Output of a DFT surrogate for materials that may not exist (not simulated directly)

1. Ir2CuCo2Fe2Ga (P1, #1): ML-r2SCAN meta-GGA ΘD 361 K
2. AlGd3O6 (Cmc21, #36): ML-r²SCAN and HSE06 ε0 − ε∞ 10.4
3. In2Zn2Ca3 (Immm, #71): ML-r2SCAN meta-GGA ħω_p (intraband, unscreened) 4.35 eV
4. PaN (100) [Fm-3m]/AgYTe2 (100) [P-421m]: ML-r²SCAN+rVV10 interface dipole (ID) -2.26 eV
5. LaCe3B3Ir12C (C2/m, #12): ML-r2SCAN meta-GGA luminous transmittance T_lum for a 10 nm thin film 17.8 %
6. Y3BTe (Pm-3m, #221): ML-r²SCAN+rVV10 cohesive energy Ec including the spin-orbit interaction 5.01 eV per atom
7. TaOsB (Pmma): ML-revTPSS total density of states (TDOS) at EF 0.427 per eV per atom
8. Sn4ZnPd3Sr2 (P-4m2, #115): ML-r2SCAN meta-GGA reflectance at a wavelength of 650 nm 65.0 %